However they are worded, all statements below give machine-learned estimates of the named method's results, not calculations or measurements. Some random noise has been added.

In ML-predicted HSE06 hybrid DFT, the association energy for neutral defects (energy cost of separating the pair) associated with a magnesium–zinc defect pair (Mg_Ge–Zn_Ge) in zincblende Si₀.₅Ge₀.₅ (chemically ordered alloy) is 1.2 eV.
As for a vacancy on the zinc sublattice next to a cobalt interstitial in InGaZnO4 (P2/m, chemically ordered alloy), the binding energy (positive if they attract) (between neutral defects) with ML-predicted HSE06 hybrid DFT comes out at 6.2 eV.
For the complex formed by the Hf interstitial and the vanadium interstitial in alpha-quartz SiO2, ML-predicted HSE06 hybrid DFT gives the binding energy (positive if they attract) (between neutral defects) as 1.3 eV.
As for the Ge–Cl complex (Ge_Al–Cl_O) in corundum (Al₂O₃), the Eb (neutral pair from neutral constituents, > 0 is attractive) with ML-predicted HSE06 hybrid DFT comes out at 0.7 eV.
In this work, the interstitial detachment energy (cost of moving the added interstitial far from the cluster, all species neutral) for a cluster of one In substituted next to a vacancy in diamond-cubic Ge (Fd-3m) with the Ni interstitial attached at the ML-predicted HSE06 hybrid DFT level is 2.33 eV.
The interstitial-to-cluster binding energy for Ru at an interstitial site attached to the B3V complex in Ge (remark: all defects neutral), according to ML-predicted HSE06 hybrid DFT, is 4.0 eV.
Property: segregation energy (energy change on moving the dopant from inside the semiconductor to its most stable interface site); system: Ga at a site normally held by Si at the SiGe(100) face beneath a layer of amorphous Dy0.9Si0.1O1.55 (remark: an idealized interface; a learned potential made the glass); ML-predicted r2SCAN meta-GGA value: 0.03 eV.
With the ML-predicted r2SCAN meta-GGA functional, the interface segregation energy (referenced to the dopant inside the semiconductor, negative if the best interface site attracts it) for substitutional Al located at the silicon(100)/Ni2In3 boundary (remark: an idealized interface) works out to about -1.39 eV.
If ML-predicted HSE06 hybrid DFT is used for a vacancy of As next to interstitial Mn in zinc-blende GaAs (F-43m), the resulting binding energy (positive if they attract) (between neutral defects) is about 2.53 eV.
Method: ML-predicted HSE06 hybrid DFT; property: Eb (neutral pair from neutral constituents, positive = bound); structure: the Si(O)–Cr(Ge) center in rutile GeO2 (P4_2/mnm, #136); value: -0.3 eV.
As for As on Ca's site next to interstitial Pd in CaF2 (Fm-3m), the binding energy (positive if they attract) (between neutral defects) with ML-predicted HSE06 hybrid DFT comes out at about 2.27 eV.
In this work, the binding energy (neutral defects, positive means attraction) for As on Ge's site next to Li on Ge's site in zinc-blende SiGe (F-43m, an ordered alloy) at the ML-predicted HSE06 hybrid DFT level is 1.4 eV.
Q: What is the ML-predicted r2SCAN+rVV10 work of adhesion (energy per area to part the interface into relaxed surfaces, leaving the impurity where the energy is lower) for tungsten(110)/silica(0001) (quartz structure) with 2.4 Si atoms per square nanometre between film and substrate (remark: this method failed a lab check: a work of adhesion's change between two substrates)? A: 0.4 J/m2.
What does ML-predicted HSE06 hybrid DFT give for the pair dissociation energy (energy needed to split the neutral pair into isolated neutral defects) of the 1NN complex of an adsorbed Zr atom with Fe occupying one Mo site in 1L-MoS2? about 3.25 eV.
The value we adopt for the ML-predicted HSE06 hybrid DFT pair binding energy (> 0 is attractive) for neutral defects of a substitutional tellurium dopant adjacent to interstitial tantalum in silicon is 1.0 eV.
When the Cl_i–C_i complex in hexagonal La2O3 is treated with ML-predicted HSE06 hybrid DFT, the E_bind for neutral pair from neutral constituents (isolated defects minus complex) is 1.7 eV.
